Estimates, from a fitted model

# ML-estimated bandgap [eV]; ML-estimated melting point [K]; ML-estimated thermal conductivity [W/(m K)]
AsGaGd$_{4}$S$_{9}$ (Aea2, orthorhombic) is 2.5 1438 0.92
AgIn0.86Bi0.14S2 is 1.8 1120 0.55
Ag$_{0.75}$K$_{0.25}$GaO$_{2}$ is 2.6 1407 2.54
Tl$_{0.001}$Sn$_{0.999}$Te is 0.22 1081 4.25
Ni$_{0.6}$Zn$_{0.4}$O is 3.6 1946 9.9
Cd$_{0.81}$Hg$_{0.19}$S is 1.9 1460 2.45
Cd$_{0.75}$Zn$_{0.25}$OAs$_{0.06}$ is 2.5 1512 3.17
ClK$_{3}$MoO$_{4}$ is 4.6 1041 1.43